Output of a DFT surrogate for possibly hypothetical materials (not first-principles results).

We ran ML-HSE06 hybrid DFT on interstitial H (H_i) in cubic Ge [Fd-3m] (remark: further charges may be stable) and found that its E(1+/0) - E_VBM is 0.58 eV.